Calculated results with some random noise added

* 4H-SiC (space group P63mc), single N atom replacing C as a nearest neighbour of Si at a site normally held by C: approximate HSE06 (remark: at or just beyond a band edge in HSE06) +2/+1 ionization level above the VBM -0.3 eV